Take the ML-estimated formation enthalpy per atom of IrLuLaO5 to be -2.80 eV/atom.
Take the ML-estimated indentation hardness of Cu0.03As1.84P0.1Te2.94 to be 1.51 GPa.
Take the ML-estimated Debye temperature of LaAl0.1Ni4.9 to be 390 K.
Take the ML-estimated Debye temperature of Cmcm BaPrCuTe3 to be 180 K.
Take the ML-estimated elastic constant C33 of BC3 to be 269 GPa.
Take the ML-estimated mean atomic volume of La3SiI3 to be 36.3 Å³.
Take the ML-estimated Young's modulus of Pr2SnS to be 92 gigapascals.
Take the ML-estimated mean atomic volume of Sr2Ni0.75Zn0.25TeO6 to be 12.35 Å³.
Take the ML-estimated indentation hardness of GdHfZr to be 1.42 GPa.
Take the ML-estimated mean atomic volume of HoCs3S3O12 to be 18.29 Å³.
Take the ML-estimated mean atomic volume of AlNaH8N4 (P21/c, no. 14) to be 9.58 Å³.
Take the ML-estimated fundamental gap of Ibam BaCuGe2O6 to be 2.5 electronvolts.
Take the ML-estimated fundamental gap of InLiTe2O6 to be 4.4 electronvolts.
Take the ML-estimated Debye temperature of Ga4IrLaSi2 to be 310 K.
Take the ML-estimated electron affinity of CH6NSn0.85Te0.15Cl3 to be 4.12 eV.
Take the ML-estimated lattice constant c of FeTiRbO4 (P-421m, no. 113) to be 6.77 ångströms.